Estimates from a network trained on simulations for materials that may not exist (not simulated directly)

## La₆Sb₂AsTe₃ (space group C2/m, monoclinic)
ML-r²SCAN+rVV10 results
volume-specific absorption cross-section σ_abs/V of a small sphere in H₂O (700–1350 nm): 14.1 μm²/μm³